# Learned estimates of DFT results for known or invented materials

[ML-r2SCAN meta-GGA] amorphous Ge–Y–O (23.9 at.% Ge, 11.3 at.% Y and 64.8 at.% O) (remark: a learned potential made the glass): estimated electronic gap counting tail states = 3.77 eV
[ML-r2SCAN meta-GGA] BaOsGa3 [Pm-3m, #221], (210)-oriented surface: work function Φ = 3.20 eV
[ML-HSE06 + SOC] interface of In0.5Ga0.5As0.9375Sb0.0625 with In0.3125Al0.6875As0.9375Sb0.0625 (substrate: GaAs(001)) (remark: this method failed a lab check): electron barrier from the first layer into the second layer = 0.60 eV
[ML-HSE06 hybrid DFT] CaTh(AlO3)2 [Pmn21, #31]: static ε_r = 21.8
[ML-r2SCAN with hybrid band edges] ScO1.29N0.14 gate dielectric on monolayer MoS2 (remark: a learned potential made the glass; this method failed a lab check): conduction-edge offset (insulator relative to the semiconductor) = 2.66 eV
[ML-r2SCAN meta-GGA] Sr3Ti15Cu2NiPd3 [Cm]: formation enthalpy = -0.12 eV atom⁻¹
[ML-r2SCAN meta-GGA] Ni2In3 on O-terminated diamond(100): areal energy density of the interface = -1.87 J/m2
[ML-r2SCAN meta-GGA] Mg5PtNi6 [Immm, #71]: formation enthalpy = -0.19 eV atom⁻¹
[ML-r2SCAN meta-GGA] Ba2Mg2RuO2 [I4/mmm, #139], (114)-oriented surface: work function Φ = 2.24 eV
[ML-r2SCAN meta-GGA] SrMgAuPb [F-43m, #216]: formation enthalpy = -0.46 eV atom⁻¹
[ML-r2SCAN meta-GGA] HfTaPt4 [C2/m]: formation enthalpy = -0.98 eV atom⁻¹
[ML-r2SCAN+rVV10 with HSE06 band edges] ZrN(100) (Fm-3m) on ScNiBi(110) (F-43m) (remark: this method failed a lab check): electron Schottky barrier = 0.33 eV
[ML-r2SCAN and r2SCAN+rVV10] Si2Se3 [P-3]: static ε_r = 6.8
[ML-r2SCAN+rVV10] KLuGeSe11S4 [P21/m, #11] (remark: without LO-TO splitting): highest phonon wavenumber at q = 0 (without LO–TO splitting) = 425 cm-1
[ML-r2SCAN meta-GGA] Pd2ZrAg [R3m]: estimated VBM–CBM gap = 0.00 eV
[ML-r2SCAN+rVV10] Co2FeGe [Fm-3m, #225], (110)-oriented surface: work function Φ = 4.85 eV
[ML-r2SCAN with HSE06's shift] amorphous GaGeAsS (atomic ratio Ga:Ge:As:S = 16:41:5:38) (remark: a learned potential made the glass; this method failed a lab check): estimated Tauc optical gap = 0.80 eV
[ML-r2SCAN+rVV10 with HSE06 band edges] RbSmSe2(10-14) (R-3m) grown on SnO2(101) (P42/mnm) (remark: 4f levels left out): hole barrier from the film into the substrate = 2.27 eV
[ML-r2SCAN with HSE06 band edges] Cr3Ga on Si(100), with segregated Er (remark: this method failed a lab check; 4f levels left out): electron Schottky barrier = 0.31 eV
[ML-r2SCAN+rVV10] amorphous La61In30Mg9 oxide (remark: a learned potential made the glass): density ρ = 6.20 g/cm^3
[ML-r2SCAN meta-GGA] amorphous BiZrTeSe (atomic ratio Bi:Zr:Te:Se = 31:24:35:10) (remark: a learned potential made the glass): static relative permittivity = 28.8
[ML-r2SCAN meta-GGA] RbTlO2 [R-3m], (10-11) surface: specific surface energy = 0.51 J/m2
[ML-r2SCAN+U and HSE06] PbHfF6 [R-3, #148]: static ε_r = 12.9
[ML-r2SCAN meta-GGA] CrSi3W11N18 [P-6m2], neutral N vacancy, N-rich: formation enthalpy = 0.98 eV